Predictions of a model fitted to DFT for possibly hypothetical materials (not simulated directly):

TiGe2(111) (Fddd) deposited on Sr2GeSe4(100) (Ama2) by ML-r2SCAN+rVV10 with HSE06 band edges (remark: this method failed a lab check) -> electron barrier height 1.0 eV
ScHTe [P42mc] by ML-r²SCAN -> predicted bandgap energy 0.9 eV
melilite-type Sr2MgGe2O7, N-for-O substitution by ML-HSE06 (remark: further charges may be stable) -> (1−/0) charge transition level above the VBM 2.4 eV
Nb2CuZn [P4/mmm] by ML-r²SCAN -> shear modulus of elasticity 47 GPa